Formula, Space group, Functional, Elastic anisotropy index Aᵁ
BeZnMgS3, #160, ML-r2SCAN+rVV10, 0.69
Gd7Ta3O18, P1, ML-r2SCAN, 0.233
InRh2Ni2, #12, ML-r2SCAN, 1.20
Ac4Be3O9, P21, ML-r2SCAN, 0.264